Crystal & Theory & Remark & Volumetric mass density [g/cm^3] \\
\hline
amorphous 58.1SnO2-30.2TiO2-11.7La2O3 (mol%) & ML-r2SCAN+rVV10 & a learned potential made the glass & 5.88 \\
a-Nb46P54 & ML-r2SCAN+rVV10 & a learned potential made the glass & 6.03 \\
amorphous La14As11S75 & ML-r2SCAN+rVV10 & a learned potential made the glass & 3.30 \\
a-Sb35Ge24Te29Se12 & ML-r2SCAN+rVV10 & a learned potential made the glass & 5.64 \\
a-Si27Sb17Te36Se20 & ML-r2SCAN+rVV10 & a learned potential made the glass & 4.44 \\
amorphous In68Hf32 oxide & ML-r2SCAN+rVV10 & a learned potential made the glass & 7.73 \\
amorphous Nb70P30 oxide & ML-r2SCAN+rVV10 & a learned potential made the glass & 3.66 \\
amorphous Nb69Ge31 oxynitride with 32% N & ML-r2SCAN+rVV10 & a learned potential made the glass & 4.75 \\